Surrogate-model predictions

Crystal & Theory & Remark & Work of separation [J/m²] \\
\hline
magnesium chloride (0001) (P-3m1) on Ba2ZnAs2 (110) (Ibam) & ML-estimated r2SCAN+rVV10 & - & 0.23 \\
Nb3Te4 (10-10) (P63/m) on Sr2SnS4 (100) (Ama2) & ML-estimated r2SCAN+rVV10 & this method failed a lab check: work of separation & 1.06 \\
P4/mmm FePt(001) on I-42d CdGeAs2(110) & ML-estimated r2SCAN+rVV10 & this method failed a lab check: work of separation & 2.88 \\
I41/a HfGeO4(112) on I4/mmm CaO2(001) & ML-estimated r2SCAN+rVV10 & - & 1.03 \\